ML-DFT-r2SCAN gives a MnAs3(301) slab in Pnma, #62 a surface energy of 0.6 J m⁻².
ML-DFT-r2SCAN gives a Ba6Mg42Sn9Bi5(101) slab in F222, #22 a surface energy of 0.6 J m⁻².